Within ML-r²SCAN, a (211)-oriented surface of cubic Ba2NiPO6 [Fm-3m] is found to have a workfunction of 5.22 eV.

Within ML-r²SCAN, a (131)-oriented surface of monoclinic ScTi2N2 [C2/m] is found to have a workfunction of 3.04 eV.

The (011) surface of LaYRh6B4 [Pmmm] was studied in ML-r²SCAN, where its workfunction equals 3.46 eV.

A (201)-oriented surface of cubic Nb6PtGe [Pm-3] was studied in ML-r²SCAN, where its workfunction equals 4.09 eV.

A (0001)-oriented surface of trigonal In2Ga2Te5 [P-3m1] was studied in ML-rev-vdW-DF2, where its workfunction equals 4.74 eV.

A (111)-oriented surface of monoclinic TiIn4Te2Se [P2/m] was studied in ML-r2SCAN+rVV10, where its workfunction equals 4.03 eV.

Within ML-r²SCAN, a (100)-oriented surface of monoclinic Sr5PtAu [P21/m] is found to have a workfunction of 2.60 eV.

Within ML-r²SCAN, a (100)-oriented surface of orthorhombic Pu2Te [Pnnm] is found to have a workfunction of 3.35 eV.

Within ML-r²SCAN, the (100) surface of Ce3InS7 [Fm-3m] is found to have a workfunction of 5.34 eV.

A (150)-oriented surface of orthorhombic SrPtZn [Cmcm] was studied in ML-r²SCAN, where its workfunction equals 2.92 eV.

Within ML-r²SCAN, the (11-23) surface of NaHfSe2 [R-3m] is found to have a workfunction of 2.98 eV.

A (11-26)-oriented surface of rhombohedral Ti6YC [R-3] was studied in ML-r²SCAN, where its workfunction equals 3.41 eV.